Estimates, from a fitted model

For each compound: ML-estimated band-gap energy [electron volts]; ML-estimated highest phonon frequency [cm⁻¹]; ML-estimated isotropic shear modulus [GPa]
Br4C4NiO is 2.6 1897 5.4
Cs2Pd0.9Ni0.1Se8 is 1.4 299 7.6
LiRbSe4Tb2 is 2.7 238 24.5
Ni2PN3 [P63mc] is 2.2 1009 114
As11Na15Sn3Te3 is 1.1 247 13.5
InLiO12P4 is 6.0 1275 33.6
Sn0.98Ir0.02O2 is 3.7 790 101
LaCo0.1Mn0.9Se3 is 0.8 241 27.9
Ca2Cd3Na6S20Sn6 is 2.6 383 12.8
As2O11PbV2 [#8] is 2.3 1034 36.3
HgNdRbSe3 is 2.4 207 16.0
Tl1.8Cs0.2Hg3S4 [#15] is 2.1 342 11.7
Ni3P2H2O9 [C2/c] is 4.6 2441 55
PdSe1.75S0.25 is 0.63 334 20.8
CuGa0.57In0.43Te2 [#122] is 1.1 205 22.8
InP2RbS7 [#5] is 2.8 601 10.1
Co0.9Mg0.1AsS [#29] is 0.46 414 88
K1.4Cs0.6SrTa2O7 is 3.8 847 60
BrGeSb [#156] is 1.3 252 12.6
Zn0.59Hg0.41Se is 1.0 232 21.7
AlCsS4Si is 4.4 633 11.0
Co0.92Fe0.08C2S2N2 is 3.1 2166 12.7
CoFS is 1.9 539 43.0
BaCd2P1.97Sb0.03 [#164] is 1.3 257 32.9
Al6CdSe15Sr5 is 3.2 421 18.9
ErHgNaSe3 is 2.2 218 18.0
Sn0.97Sb0.03S2 is 2.2 347 20.6
Cu2ZnSnS0.95Se3.05 is 1.2 313 25.3
LiTbO2 is 5.6 610 54
YbRuO4 is 0.9 715 74
LaPSe4 is 2.2 440 16.0
LiGa0.78B0.22Te2 is 2.0 511 13.6